* β-Al0.5In0.25Ga1.25O3/β-Ga0.5Al1.5O3 heterojunction on a (010) β-Al0.5In0.5ScO3 substrate: an ML model of a dielectric-dependent hybrid + SOC (remark: this method failed a lab check) electron barrier from the first layer into the second 1.22 eV
* KNbO3/BaZrO3 on LaLuO3(001): an ML model of a dielectric-dependent hybrid + SOC (remark: this method failed a lab check) electron barrier from the first layer into the second 2.15 eV
* Ag0.5Na0.5NbO3/potassium niobate heterojunction on a (001) KTaO3 substrate: an ML model of a dielectric-dependent hybrid + SOC (remark: this method failed a lab check) electron barrier from the first layer into the second -0.18 eV
* K0.5Ag0.5Ta0.5Nb0.5O3/CaTi0.5Zr0.5O3 heterojunction on a (001) LaSc0.75In0.25O3 substrate: an ML model of a dielectric-dependent hybrid + SOC (remark: this method failed a lab check) electron barrier from the first layer into the second 1.06 eV
* PbSn0.75Hf0.25O3/SrSn0.5Hf0.5O3 heterojunction on a (001) NdAlO3 substrate: an ML model of a dielectric-dependent hybrid + SOC (remark: this method failed a lab check) electron barrier from the first layer into the second 2.36 eV
* AgTa0.5Nb0.5O3/LaAl0.75Sc0.25O3 on AgTaO3(001): an ML model of a dielectric-dependent hybrid + SOC (remark: this method failed a lab check) electron barrier from the first layer into the second 2.61 eV
* strontium stannate/calcium stannate heterojunction on a (001) SrTiO3 substrate: an ML model of a dielectric-dependent hybrid + SOC (remark: this method failed a lab check) electron barrier from the first layer into the second 0.39 eV
* β-AlGaO3/β-Ga1.25Al0.75O3 heterojunction on a (010) β-Al0.5In0.5GaO3 substrate: an ML model of a dielectric-dependent hybrid + SOC (remark: this method failed a lab check) electron barrier from the first layer into the second -0.29 eV